Estimated by a model fitted to DFT

Pm-3m HfRu(100) on Ibam Ti6Ge5(010); ML-r²SCAN+rVV10; work of separation W_sep: 4.55 J m-2
Fm-3m InTe(100) on a P42/mnm TiO2(110) substrate; ML-r²SCAN+rVV10 (remark: this method failed a lab check: work of separation); work of separation W_sep: 0.5 J m-2